| compound | symmetry | method | r²SCAN energy gap with spin-orbit interaction [eV] |
|---|---|---|---|
| C10H11BrN3O3Re | P-1 | ML-r2SCAN + SOC | 3.07 |